Surrogate-model predictions

At the ML-predicted HSE06 level, W on the Hf sublattice and Na substituting for Hf on neighbouring sites in baddeleyite-type HfO2 shows a complex binding energy for total charge -3 of 0.17 eV.
At the estimated HSE06 level, the K_Zn-Na_In complex in InGaZnO4 (P2/m) (an ordered alloy) shows a binding energy (positive if they attract) (K_Zn(0) + Na_In(-1) → K_Zn–Na_In(-1)) of 0.76 eV.
At the estimated HSE06 level, O on P's site next to interstitial vanadium (V, which isn't a vacancy) in zinc-blende InP (F-43m) shows a binding energy (positive if they attract) (between neutral defects) of 1.04 eV.
According to estimated HSE06, a complex of a single Sn atom replacing Al and C substituting for N at nearest-neighbour separation in wurtzite AlN has a charge-conserving binding energy for C_N(0) + Sn_Al(+1) → C_N–Sn_Al(+1) of 0.63 eV.
According to ML-estimated HSE06, the Ca_Al-Zn_Al pair in α-Al2O3 has an energy released by the reaction Ca_Al(+1) + Zn_Al(+1) → Ca_Al–Zn_Al(+2) of 0.32 eV.
According to surrogate HSE06, a single Ti atom replacing In with the As_In substitutional defect as its nearest neighbour in CuAu-I ordered InGaAs2 (an ordered alloy) has a binding energy of the complex formed via As_In(+1) + Ti_In(+1) → As_In–Ti_In(+2) of -0.18 eV.
At the ML-estimated HSE06 level, interstitial Na beside As substituting for Si in 4H-SiC shows a binding energy (positive if they attract) (As_Si(+1) + Na_i(+1) → As_Si–Na_i(+2)) of -0.45 eV.
According to ML-estimated HSE06, a nearest-neighbor pair of Zn at a B site and Ca substituting for B in cubic BN has a stabilization energy of the pair in Ca_B(0) + Zn_B(0) → Ca_B–Zn_B(0) of 0.91 eV.
According to ML-HSE06, Au on the Si site paired with Sn substituting for Si in silicon has a complex binding energy for total charge +1 of 0.29 eV.
According to ML-HSE06, Se at a site normally held by O as a nearest neighbour of N at a site normally held by O in zircon (ZrSiO4) has an equilibrium binding energy at the valence band's top of -1.57 eV.
At the ML-estimated HSE06 level, a complex of a Li atom occupying a Ga site and a N atom at an interstitial site in wurtzite GaN shows a Fermi-level-dependent binding energy at mid-gap of 2.26 eV.
At the estimated HSE06 level, an extra, interstitial C atom next to a Li interstitial in germanium shows a pair binding energy for a Fermi level at the valence band's top of 0.48 eV.
At the ML-estimated HSE06 level, Hf at a site normally held by Ga paired with the W-on-Ga substitution at nearest-neighbour distance in zinc-blende GaP shows a binding energy (positive if they attract) (Fermi level at the valence band's top) of -0.63 eV.
According to estimated HSE06, the nearest-neighbour pair of O on the S sublattice and the Cl_S substitutional defect in zinc-blende ZnS has a binding energy for all-neutral constituents of 0.15 eV.
At the ML-HSE06 level, C on O's site next to S on O's site in wurtzite ZnO shows a binding energy for E_F pinned at the conduction band's bottom of 0.24 eV.
According to estimated HSE06, a vacant Sn site beside Hf at a Sn site in rutile SnO2 (P42/mnm) has an association energy for Hf_Sn(0) + v_Sn(-4) → Hf_Sn–v_Sn(-4) of 0.9 eV.